ML-r2SCAN+rVV10 predicts that La4Te4Se3OF24 (C2/m) has an E_f of -2.91 eV per atom. ML-r2SCAN+rVV10 gives Ba6I3PSb2 (C2/m) a hole effective mass m_h* of 2.48 mₑ. ML-r²SCAN predicts that GeLiN (P6_3mc) has a bulk modulus of 88 GPa. ML-r²SCAN predicts that ReW on amorphous Al2O3 (remark: a learned potential made the glass; this method failed a lab check) has a metal gate effective work function of 4.14 eV. ML-r²SCAN predicts that F12NaRb4Sn3 (Im-3m) has a Drude plasma energy ħΩ_p of 1.50 eV. ML-r2SCAN+rVV10, quasi-harmonic to first order gives Ti5Fe2Cu8Sn2Si3 (C2/m) a r²SCAN orientation-averaged coefficient of linear thermal expansion at 300 K of 10.6 ppm/K. ML-GGA-PBEsol gives CdCu2Ir2La (P-4m2) a modulus of elasticity in shear of 39.9 GPa. ML-r²SCAN predicts that Al4RhRu3 (P4/mmm) has a bulk resistivity at room temperature of 7.0 μΩ cm.